These calculated values have been blurred a little, so none is exact

approximate HSE06 run on Hf0.5Zr0.5O2 in hafnia's polar orthorhombic form, with Hf and Zr in alternate (001) planes, vacancy of Hf next to interstitial H (remark: the host may rearrange around v_Hf–H_i(0); the host may rearrange around v_Hf(-1); v_Hf can rearrange into a lower defect) finished: pair binding energy at total charge 0 = 1.76 eV
approximate HSE06 run on c-In2O3, Al on In's site next to Mg on In's site finished: binding energy evaluated at the conduction band's bottom = -0.28 eV
approximate HSE06 run on monoclinic HfO2 [P21/c], In_Hf-S_O pair (remark: a level of In_Hf–S_O may be missing) finished: binding energy (Fermi level at the conduction band's bottom) = 0.39 eV
approximate HSE06 run on wurtzite AlN, interstitial N and Sc at a site normally held by Al on neighbouring sites finished: pair binding energy at total charge -3 = 0.91 eV
approximate HSE06 run on 2H-WS2 [P63/mmc], nearest-neighbor pair of a missing S atom and substitutional Ta on the W sublattice finished: binding energy (Fermi level at the conduction band's bottom) = -0.52 eV
approximate HSE06 run on diamond, complex of O in place of one C atom and substitutional P on the C sublattice finished: energy lowering upon pairing, O_C(-1) + P_C(0) → O_C–P_C(-1) = 4.9 eV
approximate HSE06 run on beta-Si3N4 [P63/m], O_N substitution next to silicon substituting for nitrogen (remark: the host may rearrange around O_N(0)) finished: pair binding energy at total charge -1 = 1.17 eV
approximate HSE06 run on α-quartz SiO2, P_Si substitution next to zirconium in place of one silicon atom (remark: the host may rearrange around P_Si–Zr_Si(-1)) finished: binding energy (positive if they attract) (Fermi level at the conduction band's bottom) = 0.87 eV
approximate HSE06 run on InGaZnO4 [P2/m], Zn atom occupying a Ga site paired with a missing In atom, an ordered alloy (remark: Zn_Ga–v_In(+1) can rearrange into a lower defect; the host may rearrange around Zn_Ga–v_In(+1); a lower state of Zn_Ga–v_In(+1) may be missing; Zn_Ga–v_In can rearrange into a lower defect; the host may rearrange around v_In(0)) finished: energy lowering upon pairing, Zn_Ga(+1) + v_In(0) → Zn_Ga–v_In(+1) = 1.43 eV
approximate HSE06 run on c-Si, nearest-neighbor pair of an In atom occupying a Si site and In at a Si site finished: binding energy (positive if they attract) (In_Si(0) + In_Si(0) → In_Si–In_Si(0)) = 1.26 eV
approximate HSE06 run on monoclinic ZrO2, interstitial F atom and the Si-on-Zr substitution side by side (remark: the host may rearrange around Si_Zr–F_i(0); Si_Zr–F_i can rearrange into a lower defect; the host may rearrange around F_i(0); F_i can rearrange into a lower defect) finished: binding energy of the pair in charge state 0 = 0.24 eV
approximate HSE06 run on bixbyite Sc2O3, Zr on the Sc sublattice in the first coordination shell of one Zr atom in place of a host Sc atom finished: complex binding energy with E_F at the host's own trapped hole's level = -0.43 eV
approximate HSE06 run on wurtzite GaN, Cd on Ga's site next to a vacancy of Ga (remark: Cd_Ga–v_Ga(0) can rearrange into a lower defect; the host may rearrange around Cd_Ga–v_Ga(0); Cd_Ga–v_Ga can rearrange into a lower defect) finished: neutral binding energy = 1.36 eV
approximate HSE06 run on alpha-Al2O3, 1NN complex of C on the O sublattice with one C atom in place of a host Al atom (remark: a level of C_Al–C_O may be missing) finished: complex binding energy, C_Al(+1) + C_O(-1) → C_Al–C_O(0) = 4.7 eV
approximate HSE06 run on rock-salt MgO, N_O substitution beside substitutional Ga on the Mg sublattice (remark: Ga_Mg–N_O(+4) may not be converged; N_O(+4) may not be converged) finished: equilibrium binding energy at the valence band's top = -1.2 eV